{"compound": "AuMgPdCu", "space_group": "#216", "method": "ML-r2SCAN", "ε2 at 1.25 eV excluding the intraband (Drude) term": 4.19}
{"compound": "Ti8BiB2AsAu2", "space_group": "#63", "method": "ML-r2SCAN", "ε2 at 1.25 eV excluding the intraband (Drude) term": 29.5}
{"compound": "NbVS", "space_group": "#14", "method": "ML-r2SCAN", "ε2 at 1.25 eV excluding the intraband (Drude) term": 39.1}
{"compound": "ScZrPdGa", "space_group": "#216", "method": "ML-r2SCAN", "ε2 at 1.25 eV excluding the intraband (Drude) term": 19.1}
{"compound": "CaMgZn2Ga2", "space_group": "#164", "method": "ML-r2SCAN", "ε2 at 1.25 eV excluding the intraband (Drude) term": 18.3}
{"compound": "Ti2VZn", "space_group": "#225", "method": "ML-r2SCAN", "ε2 at 1.25 eV excluding the intraband (Drude) term": 23.0}
{"compound": "Ca2La2PdPt2", "space_group": "#12", "method": "ML-r2SCAN", "ε2 at 1.25 eV excluding the intraband (Drude) term": 21.1}
{"compound": "Bi3IrRh2Zn3", "space_group": "#189", "method": "ML-r2SCAN", "ε2 at 1.25 eV excluding the intraband (Drude) term": 30.3}
{"compound": "MnB", "space_group": "#141", "method": "ML-r2SCAN", "ε2 at 1.25 eV excluding the intraband (Drude) term": 32.8}
{"compound": "Y3Pt2Ga9", "space_group": "Immm", "method": "ML-r2SCAN", "ε2 at 1.25 eV excluding the intraband (Drude) term": 30.1}
{"compound": "LaSc3Be", "space_group": "Pm-3m", "method": "ML-r2SCAN", "ε2 at 1.25 eV excluding the intraband (Drude) term": 29.9}
{"compound": "Ba3Mg3Zn8", "space_group": "#71", "method": "ML-r2SCAN", "ε2 at 1.25 eV excluding the intraband (Drude) term": 31.8}